stack of two ZrSeS monolayers / ML-r2SCAN+rVV10 (remark: this method failed a lab check) / work of separation 0.278 J/m²
AlAs0.3125Sb0.6875/In0.0625Ga0.9375As0.4375Sb0.5625 on InP(001) / ML-HSE06 + SOC (remark: this method failed a lab check) / hole barrier from the first layer into the second -0.32 eV
NiSb2/AlGaN2(000-1) interface / ML-r2SCAN with HSE06 band edges (remark: this method failed a lab check) / electron barrier 2.21 eV
Zr15.1Ta11Hf5.4O68.5 glass / ML-r²SCAN (remark: a learned potential made the glass) / static dielectric constant 21.2